Machine-learning estimates, not calculations

baddeleyite-type HfO2, Ta on Hf's site next to interstitial Mn by ML-predicted HSE06 (remark: shallow levels aren't counted) -> transition level for +3/+2 relative to the VBM 2.43 eV